Learned estimates of DFT results for known or invented materials (not simulated directly):

[an ML model of the study of adsorption in HSE06 (starting from r2SCAN's structures)] CaHfGe2O7(001) slab [C2]: OH adsorption energy (HSE06) = 1.25 eV
[an ML model of the study of adsorption in HSE06+D4 (starting from r2SCAN+rVV10's structures)] Y4PtS2(0001) slab [R-3m]: S* adsorption energy ΔE_ads (hybrid DFT, HSE06+D4) = -3.58 eV
[an ML model of the study of adsorption in HSE06+D4 (starting from r2SCAN+rVV10's structures)] RaGaGe(10-14) slab [P63/mmc]: S* adsorption energy ΔE_ads (hybrid DFT, HSE06+D4) = -1.83 eV
[ML-r²SCAN] Ba2Sr6Pd(311) slab [Fm-3m]: ΔE_OH* (r2SCAN) = -2.55 eV
[ML-RPBE] ScTiN2(001) slab [P4/nmm]: ΔE_ads(COOH) at the RPBE level = -0.57 eV
[an ML model of the study of adsorption in HSE06 (starting from r2SCAN's structures)] Ti7Ge4(02-21) slab [R-3m]: O adsorption energy (HSE06) = -3.35 eV
[ML-RPBE] CeZr3C2N2(01-15) slab [R-3m]: RPBE ΔE_ads(*H) = -0.45 eV
[ML-r²SCAN] Cr4ZnGaC2 [P-6m2], (20-21) surface: ΔE_C* (r2SCAN) = 2.03 eV
[ML-RPBE] Ni3Sb(20-21) slab [P63/mmc]: RPBE ΔE_ads(*C) = 2.20 eV
[ML-r²SCAN] ZrSn3(171) slab [Cmcm]: ΔE_H* (r2SCAN) = -0.15 eV
[ML-r²SCAN] CuZn9(001) slab [P4/mmm]: ΔE_NH3* (r2SCAN) = -0.48 eV
[ML-r²SCAN] TlSbCl4 [C2/c], (010) surface: ΔE_OOH* (r2SCAN) = 4.51 eV